# Predictions of a model fitted to DFT (not calculations)

Mg<sub>13</sub>Se<sub>7</sub>S<sub>6</sub> (R-3); ML-PBEsol; modulus of elasticity in shear 45.9 GPa
LaAl0.5Sc0.5O3/K0.5Na0.5Ta0.5Nb0.5O3 on KNbO3(001); an ML model of a dielectric-dependent hybrid + SOC (remark: this method failed a lab check); CBM of K<sub>0.5</sub>Na<sub>0.5</sub>Ta<sub>0.5</sub>Nb<sub>0.5</sub>O<sub>3</sub> relative to LaAl<sub>0.5</sub>Sc<sub>0.5</sub>O<sub>3</sub> -2.91 eV
MgZnInAgPd<sub>2</sub> (P-3m1); ML-r²SCAN; plasma frequency ω<sub>p</sub> 7.24 eV
Pm-3m PrB<sub>6</sub>(111)/Fm-3m NaCl(100) contact; ML-r2SCAN+rVV10 with HSE06 band edges (remark: this method failed a lab check; 4f levels left out); n-SBH 2.52 eV
Sc<sub>4</sub>SiS<sub>8</sub> (F-43m), (211) face; ML-r²SCAN; valence band maximum below the vacuum level 5.87 eV
H dissolved in Ti at 600 K; ML-r²SCAN; ΔG<sub>seg</sub> at grain boundaries 0.01 eV
Sr<sub>3</sub>Sb (P4<sub>2</sub>/n); ML-r2SCAN+rVV10; estimated VBM–CBM gap 0.00 eV
SInSb (F-43m); ML-r²SCAN; E<sub>f</sub> -0.34 eV per atom